Estimates from a network trained on simulations for materials that may not exist (not simulated directly):

compound, space group, case, theory, surface energy [J/m²]
intermetallic Rh3Nb4 (2 0 -1), C2/m, -, ML-r²SCAN+rVV10, 2.64
sodium tin chloride NaSnCl3, R3c, (10-14) slab, ML-r2SCAN meta-GGA, 0.16
CdK4PSb (0001), R3m, -, ML-r2SCAN meta-GGA, 0.15
Ca4TiN4, P-1, (-111) surface, ML-r2SCAN meta-GGA, 1.16
CaCdTe2, P4/nmm, (102) surface, ML-r²SCAN+rVV10, 0.43
lithium gallium niobium oxide Li7GaNb2O10, P-3, (10-10) slab, ML-r2SCAN meta-GGA, 0.81
europium gadolinium oxide Eu2GdO3, P-3m1, (10-11) slab, ML-r²SCAN+rVV10, 1.15
samarium tungsten nitride SmWN3, R3c, (11-20) slab, ML-r2SCAN meta-GGA, 1.52
Br3ILaLu3O16 (0 0 1), P21, -, ML-r²SCAN+rVV10, 0.63
intermetallic Fe3Ni3Ir2 (0 1 0), Pmmm, -, ML-r2SCAN meta-GGA, 2.60
potassium tantalum nitride KTaN2, R-3m, (10-11) slab, ML-r²SCAN+rVV10, 1.01
intermetallic BaPdGa (2 1 1), P213, -, ML-r2SCAN meta-GGA, 0.72